Estimates for ideal, clean interfaces

Calculations on a HoHg(111)/TiSe(10$\bar{1}$0) junction with estimated r²SCAN+rVV10 yield a work of separation of 1.75 J/m².
With estimated r²SCAN+rVV10, we obtain for a NbIr(110)/BeTe(100) junction (remark: this method failed a lab check: work of separation) a work of separation of 2.52 J/m².
Calculations on an YOF(0001)/AgGaS$_2$(110) junction with estimated r²SCAN+rVV10 yield a work of separation of 0.33 J/m².
Calculations on a monoclinic MoTe$_2$(001)/Ca$_3$GeO(121) junction with estimated r²SCAN+rVV10 (remark: this method failed a lab check: work of separation) yield a work of separation of 0.83 J/m².
Calculations on ruthenium diboride-type RuB$_2$(110) with a Nb(110) overlayer with estimated r²SCAN+rVV10 (remark: this method has passed no lab check, and failed one on pairs that react) yield a work of separation of 4.98 J/m².
Calculations on R-3m HgIn(01-12) on Cmcm Gd3NbO7(010) with estimated r²SCAN+rVV10 (remark: this method failed a lab check: work of separation) yield a work of separation of 0.6 J/m².
Calculations on I4/mmm TaNi2(001) on Fm-3m Pd(111) with estimated r²SCAN+rVV10 yield a work of separation of 4.41 J/m².
With estimated r²SCAN+rVV10, we obtain for I-43m Ca4Al6O13(100) on Fm-3m NaCl(100) a work of separation of 0.52 J/m².
Calculations on a LuIr$_2$(111)/SrMg$_2$N$_2$(0001) junction with estimated r²SCAN+rVV10 (remark: this method failed a lab check: work of separation) yield a work of separation of 1.96 J/m².
With estimated r²SCAN+rVV10, we obtain for a SrNbO$_3$(101)/Co$_2$MnSn(100) junction a work of separation of 3.51 J/m².
With estimated r²SCAN+rVV10, we obtain for a LaCuOSe(102)/BaZrO$_3$(100) junction a work of separation of 0.95 J/m².
Calculations on a CoAl(111)/AgCuS(100) junction with estimated r²SCAN+rVV10 (remark: this method failed a lab check: work of separation) yield a work of separation of 2.7 J/m².
Calculations on a SiSe$_2$(110)/Ga$_2$Te$_5$(121) junction with estimated r²SCAN+rVV10 yield a work of separation of 0.22 J/m².
Calculations on YB-terminated aluminium diboride-type YB$_2$(11$\bar{2}$1) with a Pt(001) overlayer with estimated r²SCAN+rVV10 (remark: this method has passed no lab check, and failed one on pairs that react) yield a work of separation of 4.65 J/m².
With estimated r²SCAN+rVV10, we obtain for a VIr$_3$(110)/LiGa(110) junction a work of separation of 3.81 J/m².
With estimated r²SCAN+rVV10, we obtain for Pnma ZrPtGe(001) on Cmcm BaZnOS(001) (remark: this method failed a lab check: work of separation) a work of separation of 1.19 J/m².
With estimated r²SCAN+rVV10, we obtain for Mo-terminated A15-type Mo$_3$Si(001) with an Ag(001) overlayer (remark: this method has passed no lab check, and failed one on pairs that react) a work of separation of 2.41 J/m².
With estimated r²SCAN+rVV10, we obtain for a Ru$_7$B$_3$(11$\bar{2}$0)/InBr(110) junction (remark: this method failed a lab check: work of separation) a work of separation of 1.73 J/m².
Calculations on a LaRh$_2$(111)/Mg(10$\bar{1}$0) junction with estimated r²SCAN+rVV10 yield a work of separation of 2.19 J/m².
With estimated r²SCAN+rVV10, we obtain for a WC(11$\bar{2}$0)/CuCl(111)A junction (remark: this method failed a lab check: work of separation) a work of separation of 1.1 J/m².
With estimated r²SCAN+rVV10, we obtain for Cmcm InPO4(011) on F-43m BN(100) a work of separation of 2.17 J/m².
Calculations on a Fe$_3$O$_4$(111)/Hf(10$\bar{1}$1) junction with estimated r²SCAN+rVV10 yield a work of separation of 3.37 J/m².
With estimated r²SCAN+rVV10, we obtain for a TaIr$_3$(100)/NbAs$_2$(10$\bar{1}$) junction a work of separation of 3.22 J/m².
Calculations on Pm-3m CoAl(100) on C2/m CoGe(001) with estimated r²SCAN+rVV10 yield a work of separation of 5.09 J/m².
With estimated r²SCAN+rVV10, we obtain for Ca(001) on Li3PO4(110) (lithiophosphate structure) (remark: this method failed a lab check: a work of adhesion's change between two substrates) a work of separation of 0.66 J/m².
With estimated r²SCAN+rVV10, we obtain for a ZrS$_3$(001)/Zn$_2$PN$_3$(100) junction a work of separation of 0.46 J/m².
Calculations on a Nb$_5$Te$_4$(100)/ferroelectric orthorhombic HfO$_2$(100) junction with estimated r²SCAN+rVV10 (remark: this method failed a lab check: work of separation) yield a work of separation of 0.61 J/m².
Calculations on a Hf$_5$Te$_4$(100)/PbO(100) junction with estimated r²SCAN+rVV10 (remark: this method failed a lab check: work of separation) yield a work of separation of 0.24 J/m².
Calculations on a ThIr$_5$(11$\bar{2}$1)/TaN(10$\bar{1}$0) (P$\bar{6}$2m) junction with estimated r²SCAN+rVV10 yield a work of separation of 4.64 J/m².
Calculations on La(111) on ZrO2(110) (polar orthorhombic hafnia structure) with estimated r²SCAN+rVV10 (remark: this method failed a lab check: a work of adhesion's change between two substrates) yield a work of separation of 1.78 J/m².
Calculations on a Sc$_3$InN(111)/PdCoO$_2$(0001) junction with estimated r²SCAN+rVV10 yield a work of separation of 5.56 J/m².
Calculations on a PdGe(011)/Th(100) junction with estimated r²SCAN+rVV10 yield a work of separation of 3.09 J/m².